Calculated results with some random noise added

| Formula | Symmetry | System | Theory | Remark | Result |
|---|---|---|---|---|---|
| polar orthorhombic HfO2 | Pca21 | vacancy-mediated Sc diffusion on the Hf sublattice, charge state -5 | approximate r²SCAN | The guest and the vacancy have formal charges of one sign, so they may repel, and be kept together only by the definition; The r2SCAN search in 96 sites also met a path whose top is at only about 2.2 eV | migration energy (E_m) parallel to [0 0 1] 2.43 eV |
| Rh | - | vacancy-mediated Ag diffusion on the Rh sublattice | approximate r²SCAN | - | migration barrier in all three dimensions 1.95 eV |
| fluorite-type CaF2 | Fm-3m | migration of the O interstitial, charge state 0 | approximate r²SCAN | - | migration barrier in all three dimensions 0.29 eV |
| ordered Hf0.5Zr0.5O2 | Pc | substitutional W on the Hf site paired with substitutional Y on the Zr site, ordered alloy | approximate HSE | some electrons of W_Hf–Y_Zr(-5) may be the host's own; some electrons of W_Hf–Y_Zr(-7) may be the host's own; W_Hf–Y_Zr(-7) may not be converged | transition level (5−/7−) above E_v 5.47 eV |
| hexagonal La2O3 | P-3m1 | substitutional Al on the La site paired with a native O interstitial | approximate HSE | - | donor level (+/0) below E_c 4.07 eV |
| zircon-type HfSiO4 | I41/amd | vacancy-mediated C diffusion on the O sublattice, charge state -2 | approximate HSE | At the highest saddle the closed shell isn't the lowest electronic state | migration energy (E_m) parallel to [0 1 0] 4.41 eV |
| LiTaO3 | R3c | Pd migration by the interstitial mechanism, rhombohedral, charge +2, unpaired electrons: 2 | approximate r²SCAN | If the spin changes on the way, to 0 unpaired electrons, the barrier in r2SCAN could be as low as 1.75 eV; If the spin changes on the way, to 0 unpaired electrons, the barrier in HSE06 could be as low as 1.71 eV | migration barrier in all three dimensions 2.55 eV |
| GaN | - | substitutional B on the Ga site paired with a Be interstitial | approximate HSE | - | pair binding energy (neutral defects, positive if bound) 1.58 eV |
| 4H-SiC | - | substitutional Cl on the C site paired with a missing Si atom | approximate HSE | v_Si can rearrange into a lower defect | pair binding energy (p-type limit, E_F = E_v, positive if bound) 3.45 eV |
| monoclinic ZrO2 | P21/c | Al on Zr's site | approximate HSE | - | acceptor level (0/−) above E_v 0.91 eV |
| α-quartz SiO2 | - | substitutional N on the O site paired with substitutional Sn on the Si site | approximate HSE | - | acceptor level (0/−) below E_c 4.29 eV |
| wurtzite AlN | P63mc | Hf on Al's site next to Zn on Al's site | approximate HSE | - | pair binding energy (p-type limit, E_F = E_v, positive if bound) 0.18 eV |